Estimated by a model fitted to DFT

Cmcm ScGe(010) covered by Pm-3m TiRu(110) was studied in estimated r2SCAN+rVV10, where its interface separation energy equals 2.9 J/m2.